According to ML-r2SCAN+rVV10, Ag(111) on Al-ended LiAlO2(101) (γ-LiAlO2 structure) (remark: this method failed a lab check) has a contact angle (CA) of 105 °.
According to ML-r2SCAN+rVV10, a Ga(010) coating on Al-terminated γ-LiAlO2-type LiAlO₂(101) (remark: this method failed a lab check) has a contact angle (CA) of 96 °.
At the ML-r2SCAN+rVV10 level, an Al₃Sc(111) coating on Co2Si-type Ni₂Si(101) (remark: this method failed a lab check) shows a contact angle (CA) of 1 °.
According to ML-r2SCAN+rVV10, In(101) on Li2SiO3(100) (lithium metasilicate structure) (remark: this method failed a lab check) has a contact angle (CA) of 107 °.